ML-r²SCAN+rVV10 predicts that the tetragonal B8LaLiY (110) surface (No. 123) has a surface energy of 2.08 J/m².